Predictions of a model fitted to DFT for materials that may not exist:

| Crystal | Theory | Remark | Result |
|---|---|---|---|
| In0.1875Al0.625Ga0.1875As0.5P0.5/GaAs0.75P0.125Sb0.125 on Si0.25Ge0.75(110) | ML-HSE06 with spin–orbit coupling | this method failed a lab check | conduction band offset (GaAs0.75P0.125Sb0.125 relative to In0.1875Al0.625Ga0.1875As0.5P0.5) 0.0 eV |
| GaP0.375Sb0.625/In0.5625Al0.4375As0.75P0.25 heterojunction, pseudomorphic on InP(001) | ML-HSE06 with spin–orbit coupling | this method failed a lab check | conduction band offset (In0.5625Al0.4375As0.75P0.25 relative to GaP0.375Sb0.625) -0.2 eV |